In place of calculations or measurements, all entries below give a machine-learned model's estimate of what the named method would yield. Some random noise has been added.

The binding energy (positive if they attract) (between neutral defects) obtained with ML-HSE for interstitial Al next to interstitial Al in diamond-cubic Ge (Fd-3m) is 1.2 eV.
For the interstitial-to-cluster binding energy for the vanadium interstitial held at a vacancy whose nearest neighbours include four Sb in α-Ge (remark: all defects neutral), the ML-HSE value is about 1.5 eV.
For the binding energy (positive if they attract) (between neutral defects) for interstitial S next to interstitial vanadium in diamond-cubic Ge (Fd-3m), the ML-HSE value is 0.78 eV.
For reference, the ML-r2SCAN+rVV10 film-substrate work of separation (including relaxation, with the impurity remaining on the surface where it is more stable) for a film of Pt(111) on LiNbO3(11-20) with 0.83 ML of Cl at the interface (remark: this method failed a lab check: a work of adhesion's change between two substrates) is 0.83 J m⁻².
The predicted binding energy (positive if they attract) (between neutral defects) for the S–In complex (S$_\text{i}$–In$_\text{Ge}$) in zinc-blende Si$_{0.5}$Ge$_{0.5}$ (chemically ordered alloy), using ML-HSE, is 0.5 eV.
Turning to Ru(0001) on B-ended VB2(0001) with 11.1 atoms of O per square nanometre between them (remark: this method has passed no lab check, and failed one on pairs that react), the ML-r2SCAN+rVV10 work of separation amounts to 0.30 J m⁻².
The ML-r2SCAN+rVV10 relaxed work of separation for CuPd(110) bonded to RuO2(100) with an amount of H equivalent to 2/3 ML in between (remark: this method has passed no lab check, and failed one on pairs that react) is 1.37 J m⁻².
The entry for interstitial O complexed with a missing Ga atom in zinc-blende GaAs (F4̄3m) records the ML-HSE binding energy Eb (neutral defects, energy cost of separating the pair) as 1.2 eV.
The ML-HSE result for the pair binding energy (neutral defects, isolated defects minus complex) of the Cd_Si-Na_i complex in zircon-type HfSiO4 is 6.58 eV.
As for an interface holding Mn at a coverage of 1.83 ML between Bi(0001) and VC(001) (remark: this method has passed no lab check, and failed one on pairs that react), the interfacial work of separation (both surfaces relaxed, impurity retained by the one that binds it more strongly) with ML-r2SCAN+rVV10 comes out at 2.4 J m⁻².
With exchange and correlation described by ML-HSE, the binding energy (positive if they attract) (between neutral defects) for Sb-site F complexed with an interstitial Fe atom in zinc-blende gallium antimonide (F-43m) is 2.0 eV.
With exchange and correlation described by ML-r²SCAN, the best-site segregation energy for one Ta atom in an interstitial position at the buried interface of ZrW2 (relaxed from COD 1540828)-covered Si(111) (remark: an idealized interface) is about -3.1 eV.
[ML-r2SCAN+rVV10] The impurity-modified work of separation for an interface holding 9.4 Si atoms per square nanometre between Rh(111) and CoSi(001) (remark: this method has passed no lab check, and failed one on pairs that react) is about 2.9 J m⁻².
